Properties predicted by machine learning (not first-principles results).

ML-r2SCAN and r2SCAN+rVV10 gives KS9 in C2 a reflectivity below the band gap of 0.125.
ML-HSE06 gives Sr2Th2Al4P4O21 in R3m a reflectivity below the band gap of 0.077.
ML-HSE06 predicts that TlCu16B15Se32 in P-3m1 has a reflectivity below the band gap of 0.213.
ML-HSE06 gives Mg2GeSiN4 in Pmn2_1 a reflectivity below the band gap of 0.122.
ML-HSE06 predicts that CdAlVO4 in Imma has a reflectivity below the band gap of 0.109.
ML-HSE06 predicts that Ba2TbTaO6 in I4/m has a reflectivity below the band gap of 0.114.
ML-HSE06 gives KLi2Ga2(AlO3)3 in P2/c a reflectivity below the band gap of 0.0670.
ML-HSE06 predicts that Mn2Al4Te3O18 in P-1 has a reflectivity below the band gap of 0.110.
ML-r2SCAN predicts that Ca6AlGaF18 in Pba2 has a reflectivity below the band gap of 0.0360.
ML-HSE06 gives Tl2CF2 in P-3m1 a reflectivity below the band gap of 0.150.
ML-r2SCAN and r2SCAN+rVV10 gives NaGdSe2 in I-42d a reflectivity below the band gap of 0.155.
ML-r2SCAN and r2SCAN+rVV10 gives MgCd2Te3 in Imm2 a reflectivity below the band gap of 0.188.